Estimates, from a fitted model

For each compound: ML-estimated formation enthalpy [eV per atom]; ML-estimated Debye characteristic temperature [kelvin]
Hf$_{3}$Se$_{5}$: -1.47 210
LuPt: -1.18 210
InMnTm<sub>3</sub>S<sub>7</sub>: -1.76 270
monoclinic Ca$_{5}$CrO$_{8}$ (P2$_{1}$/c): -2.94 490
Si$_{0.53}$Ge$_{0.47}$: -0.05 470
Ba$_{3}$C$_{24}$Nb$_{5}$: -0.07 410
Cu2ZnSnO4: -1.31 370
Ti4In: -0.16 370
Li$_{6}$CeAl$_{2}$SbAs$_{4}$: -0.83 350
LiS$_{2}$: -0.75 380
Ca$_{2}$F$_{16}$Hf$_{2}$Ir: -3.49 290
GaRe: -0.13 380
LiB: -0.27 840
PbPd$_{0.99}$I$_{0.01}$: -0.36 170
Pt$_{2}$Ir: 0.07 300
NaCd$_{2}$: -0.12 190
BaSiGeO$_{5}$: -2.87 440
CsMgAuCl6: -1.35 140
Ti$_{5}$Pb$_{3}$: -0.27 220
RbBaF$_{3}$: -3.64 240
Ba$_{5}$AgP$_{3}$O$_{13}$: -2.99 330
K8GeTl4Te8: -0.81 130
Cr$_{2}$AgCl$_{7}$: -1.25 200
Cs$_{2}$Ti$_{6}$O$_{13}$: -3.16 480